# Surrogate-model predictions (not simulated directly)

Crystal & Space group & Functional & Remark & Predicted minimum direct energy gap [eV] \\
\hline
Na2PbRh2O6 & C2/m & ML-HSE06+D3 & - & 2.73 \\
GaSi2AsTe6 & R3 & ML-r2SCAN+rVV10 & - & 0.93 \\
NpCsCl$_{5}$ & C2/c, No. 15 & ML-r2SCAN+rVV10 & - & 1.56 \\
SnAs$_{4}$S$_{7}$ & C2, No. 5 & ML-HSE06 & - & 2.03 \\
Y$_{2}$SrSe$_{2}$S$_{2}$ & I2$_{1}$2$_{1}$2$_{1}$, No. 24 & ML-HSE06 & - & 2.67 \\
MoInPbF$_{6}$ & P$\bar{3}$1c, No. 163 & ML-r2SCAN+U & - & 3.24 \\
SnCoAc$_{2}$O$_{6}$ & C2/m, No. 12 & ML-HSE06 & - & 4.17 \\
HgPr$_{2}$SrS$_{5}$ & I4/mcm, No. 140 & ML-HSE06 & 4f levels left out & 2.04 \\